Machine-learning estimates, not calculations

B on C's site next to Se on Si's site in 4H-SiC was studied in estimated HSE06, where its binding energy (positive if they attract) (Fermi level at the valence band's top) equals 1.44 eV.
Within estimated HSE06, the Cu_Hf-Sc_Hf complex in HfO2 in Pca21 (remark: shallow levels aren't counted) is found to have an energy of the -2/-3 transition above the valence band top of 2.07 eV.
Within estimated HSE06, the Sb_Ge-Na_i complex in argutite (GeO2) is found to have a binding energy (positive if they attract) (Fermi level at the conduction band's bottom) of -0.16 eV.
C at an Al site next to substitutional Y on the Al sublattice in wurtzite AlN was studied in ML-predicted HSE06 (remark: shallow levels aren't counted), where its +1/0 ionization level above the VBM equals 3.8 eV.
Within surrogate HSE06, vacancy-mediated Te diffusion in Al2O3 in C2/m (θ-phase, on O's site, paired with a vacancy of O, charge 0) is found to have a migration barrier of 4.46 eV.
I on O's site next to Si on Sc's site in bixbyite Sc2O3 was studied in ML-estimated HSE06, where its complex binding energy, I_O(+1) + Si_Sc(-1) → I_O–Si_Sc(0) equals 1.64 eV.
Within ML-estimated HSE06, Si on Zr's site next to interstitial Mn in monoclinic ZrO2 in P21/c (remark: shallow levels aren't counted) is found to have a 0/-1 level, VBM-referenced of 4.42 eV.
Within ML-predicted r2SCAN, interstitial S atoms in charge state +2 in WSe2 in P63/mmc (bulk 2H) is found to have a diffusion barrier of 1.2 eV.
Within surrogate HSE06, As on Ga's site next to a vacancy of As in zinc-blende GaAs (remark: shallow levels aren't counted) is found to have a +1/0 level, VBM-referenced of 0.9 eV.
The Ga_As-In_B complex in cubic BAs in F-43m was studied in ML-HSE06, where its binding energy in the neutral charge state equals 0.38 eV.
Within ML-predicted HSE06, F on As's site next to S on As's site in In0.5Ga0.5As, with In and Ga in alternate (001) planes (the real alloy is mostly random) is found to have a binding energy evaluated at the valence band's top of -0.33 eV.
The I_S substitutional defect immediately neighbouring Sc substituting for Mo in bulk 2H-MoS2 was studied in ML-predicted HSE06 (remark: shallow levels aren't counted), where its E(0/-1) − E_VBM equals 0.22 eV.
Within estimated HSE06, a complex of Hf in place of one Ga atom and I substituting for N in wurtzite GaN is found to have a neutral-state association energy of 0.21 eV.
Within ML-predicted r2SCAN, vacancy-mediated Re_Si (V_Si partner) in TiSi2 (C54) is found to have a kinetic barrier to long-range diffusion of 1.77 eV.
Within ML-HSE06, the Ba-on-Si substitution immediately neighbouring one B atom in place of a host Si atom in beta-Si3N4 is found to have a binding energy of the neutral pair of 1.87 eV.
Within ML-HSE06, a nearest-neighbor pair of a missing zinc atom and calcium on the zinc site in ZnTe in F-43m (remark: shallow levels aren't counted) is found to have a position of the -1/-2 level above the VBM of 0.54 eV.
An extra Cl atom between lattice sites as a nearest neighbour of a single Ga atom replacing Hf in hafnon, HfSiO4 was studied in ML-predicted HSE06 (remark: shallow levels aren't counted), where its ε(-1/-2) − E_V equals 4.44 eV.
A P_O substitution paired with an extra, interstitial H atom in rutile SnO2 was studied in surrogate HSE06, where its binding energy when E_F lies at mid-gap equals -0.12 eV.
Within ML-estimated HSE06, Sn on Si's site next to interstitial Be in zinc-blende SiGe in F-43m (an ordered alloy) is found to have a charge-conserving binding energy for Sn_Si(0) + Be_i(0) → Sn_Si–Be_i(0) of 0.19 eV.
Diffusing Nb interstitials with charge +1 in SiO2 (α-quartz) was studied in ML-predicted r2SCAN, where its migration barrier equals 1.12 eV.
Within ML-estimated HSE06, the Ni_i defect in the first coordination shell of Ge on the Si sublattice in silicon is found to have a binding energy (positive if they attract) (Ge_Si(0) + Ni_i(0) → Ge_Si–Ni_i(0)) of -0.07 eV.
Se replacing an O atom beside an Ag atom occupying a Sr site in tetragonal SrTiO3 in I4/mcm was studied in estimated HSE06 (remark: shallow levels aren't counted), where its CBM-referenced depth of ε(+1/-1) equals 2.01 eV.
Substitutional Be on the Zn sublattice paired with a vacant In site in InGaZnO4 in P2/m (an ordered alloy) was studied in estimated HSE06, where its equilibrium binding energy at mid-gap equals 0.21 eV.
Within ML-estimated HSE06, one Te atom in place of a host O atom immediately neighbouring P on the Si sublattice in orthorhombic Si2N2O (remark: shallow levels aren't counted) is found to have a depth of the -1/-3 level below the CBM of 0.44 eV.
The P_Zn-V_Zn pair in zinc-blende ZnS was studied in ML-estimated HSE06 (remark: shallow levels aren't counted), where its ε(-1/-2) above the valence band maximum equals 3.15 eV.
The I_O substitutional defect in the first coordination shell of substitutional Mo on the Ga site in β-Ga2O3 was studied in ML-predicted HSE06 (remark: shallow levels aren't counted), where its +4/+3 level relative to the VBM equals 0.99 eV.
Y on Zn's site next to interstitial vanadium (V, which isn't a vacancy) in wurtzite ZnO in P63mc was studied in ML-estimated DFT-HSE06, where its complex binding energy for neutral pair from neutral constituents (energy released on pairing) equals -0.25 eV.
Within ML-estimated HSE06, a complex of substitutional Be on the In site and Zr at a site normally held by In at nearest-neighbour separation in zinc-blende InP in F-43m is found to have a binding energy with pair and constituents neutral of 1.63 eV.
The Te_Se-Y_Zn pair in zinc-blende ZnSe was studied in ML-estimated HSE06, where its binding energy (positive if they attract) (Te_Se(0) + Y_Zn(+1) → Te_Se–Y_Zn(+1)) equals 0.07 eV.
Within ML-estimated HSE06, sodium on the boron site paired with titanium on the boron site in cubic BN is found to have a binding energy (positive if they attract) (between neutral defects) of 4.03 eV.
Hf substituting for Ga as a nearest neighbour of the C interstitial in zinc-blende GaP was studied in surrogate HSE06 (remark: shallow levels aren't counted), where its transition level above valence band (+2/+1) equals 0.12 eV.
A Cu_i interstitial beside a Ge_C substitution in diamond (C) was studied in surrogate HSE06 (remark: shallow levels aren't counted), where its thermodynamic charge transition level (0/-1) from the valence band equals 4.21 eV.